Surrogate-model predictions

ML-predicted HSE06 predicts that a Cu_Hf substitution next to interstitial oxygen in ferroelectric orthorhombic HfO2 has a reaction energy gain for Cu_Hf(-1) + O_i(+2) → Cu_Hf–O_i(+1) of 1.88 eV.